Calculated results with some random noise added

Q: What does approximate HSE06 give for Al replacing a Hf atom next to Nb in place of one Hf atom in baddeleyite-type HfO2?
A: The transition level for 0/-1 relative to the VBM is 4.49 eV.

Task: estimate the approximate HSE06 result for B on Ga's site next to a vacancy of Ga in hexagonal GaN (remark: B_Ga–v_Ga can rearrange into a lower defect).
Answer: neutral binding energy 0.45 eV

Task: estimate the approximate HSE06 result for a complex of As in place of one Si atom and Sc substituting for Si in 4H-SiC.
Answer: (+1/0) level measured from the valence band maximum 0.16 eV

Q: What does approximate HSE06 give for the nearest-neighbour pair of F on the O sublattice and substitutional Hf on the Al site in θ-Al2O3?
A: The binding energy with pair and constituents neutral is 1.35 eV.